Estimates from a network trained on simulations for real and hypothetical materials.

Calculations on Ca₂LaSc₆As₂Pt₃ (P23) with ML-r2SCAN yield a bandgap calculated with spin–orbit coupling (SOC) of 0.0 eV.
With ML-r2SCAN and r2SCAN+rVV10, we obtain for YbRa2GeSe4 (I222) a sub-bandgap reflectance of 0.21.
With ML-DD-RSH-CAM, we obtain for a H interstitial in LiNbO₃ (R3c) (remark: further charges may be stable) a (+/0) level's depth below the conduction band minimum of 1.1 eV.
Calculations on CeTl₃In₆SnCl₁₅ (P4/nmm) with ML-r2SCAN+rVV10 yield an electron effective mass for density of states calculations of 8 m₀.